Calculated results with some random noise added

Compound; System; Method; Result
sapphire (Al2O3); Ga substituting for Al complexed with Mg substituting for Al (GaAl–MgAl); approximate HSE; binding energy (positive if they attract) (Ga_Al(0) + Mg_Al(+1) → Ga_Al–Mg_Al(+1)) -0.08 eV
m-HfO2; Ba substituting for Hf complexed with Sn substituting for Hf (BaHf–SnHf); approximate HSE; binding energy (positive if they attract) (Ba_Hf(-1) + Sn_Hf(0) → Ba_Hf–Sn_Hf(-1)) 0.4 eV
alpha-GaN; Sc substituting for Ga complexed with Sc substituting for Ga (ScGa–ScGa); approximate HSE; binding energy (positive if they attract) (Fermi level at the valence band's top) 0.01 eV
argutite (GeO2); As substituting for Ge complexed with Si substituting for Ge (AsGe–SiGe); approximate HSE; binding energy (positive if they attract) (between neutral defects) -0.35 eV